ML estimates (not calculations):

amorphous C47Zr27Te26 oxide by ML-r²SCAN+rVV10 (remark: a learned potential made the glass) -> ΔE_form -2.2 eV/atom
Ba2BeP2(130) surface [Cmc21, orthorhombic] by an ML model of the study of adsorption in HSE06 (starting from r²SCAN's structures) -> E_ads of OH (HSE06) -0.9 eV
Li2SeO3 in bilayer form by ML-r²SCAN+rVV10 (remark: this method failed a lab check) -> work of separation 0.25 J/m²
TiAl-terminated Ti3AlC(111) covered by La(001) by ML-r²SCAN+rVV10 (remark: this method failed a lab check) -> work of separation 2.6 J/m²
Bi2MgPtO6 [P21/c] by ML-DFT (r2SCAN) -> high-frequency dielectric constant ε∞ 6.7
V6Cu8Be15 [Fm-3m, cubic] by ML-r²SCAN, quasi-harmonic to first order -> r²SCAN orientation-averaged coefficient of linear thermal expansion at 300 K 10 ×10⁻⁶ K⁻¹
Na3GdOsF10 [Pbcm, orthorhombic], point defect Ca_Na, at the allowed chemical potentials that minimize its formation energy by ML-r²SCAN with HSE06 band edges (remark: further charges may be stable) -> E_form (EF at midgap) 0.6 eV
Fe(110) on NiSi(210) (MnP structure) by ML-r²SCAN+rVV10 (remark: this method failed a lab check) -> work of separation 3.8 J/m²
non-crystalline HfYON (21.5 at.% Hf, 21.5 at.% Y, 19.9 at.% O and 37 at.% N) by ML-DFT (r2SCAN) (remark: a learned potential made the glass) -> zero-frequency dielectric constant 23
LaScO3(001) covered by Pb(001) by ML-r²SCAN+rVV10 (remark: this method failed a lab check) -> work of separation 0.5 J/m²
Fm-3m KBr(100)/Ibam Na3AgO2(112) interface by ML-r²SCAN+rVV10 (remark: this method failed a lab check) -> work of separation 0.4 J/m²
film of Pnma NaMgF3(101) on P4/nmm SnO(001) by ML-r²SCAN+rVV10 with HSE06 band edges -> hole barrier from NaMgF3 into SnO -5.6 eV
K5MgZrNbO5F6 [P4, tetragonal] by ML-r²SCAN+U+rVV10 -> shear modulus of elasticity 45 GPa
MgCdSn2P4 [I-4], C on P's site by ML-hybrid DFT (HSE06) (remark: further charges may be stable) -> E(0/1-) - E_VBM 0.2 eV
film of Pm-3m BaSnO3(100) on I-42d CuInSe2(110) by ML-r²SCAN+rVV10 with HSE06 band edges -> hole barrier from BaSnO3 into CuInSe2 -2.1 eV
V5Ru6Pt(112) surface [Immm, orthorhombic] by an ML model of the study of adsorption in HSE06 (starting from r²SCAN's structures) -> adsorption energy E_ads of Cl at the HSE06 level -2.1 eV